Machine-learning estimates, not calculations

We ran ML-r2SCAN+rVV10 on cubic ScAuSn(100) deposited on trirutile MgSb₂O₆(001) and found that its interfacial work of separation is 3.66 J/m².
When fcc Pt(110) deposited on rock-salt LiF(100) is calculated with ML-r2SCAN+rVV10 (remark: this method failed a lab check: work of separation), the interfacial work of separation is 0.45 J/m².
We ran ML-r2SCAN+rVV10 on Fm-3m Ca(111) on C2/c BiVO4(11-1) (remark: this method failed a lab check: work of separation) and found that its interfacial work of separation is 2.78 J/m².
When F-43m CuI(110) on F-43m BN(110) is calculated with ML-r2SCAN+rVV10, the interfacial work of separation is 0.27 J/m².
When hexagonal Nb₃Se₄(101̄0) deposited on cubic AlSb(110) is calculated with ML-r2SCAN+rVV10 (remark: this method failed a lab check: work of separation), the interfacial work of separation is 0.82 J/m².
When P63/mmc Hf2S(10-10) on R-3m PtTe(0001) is calculated with ML-r2SCAN+rVV10, the interfacial work of separation is 1.1 J/m².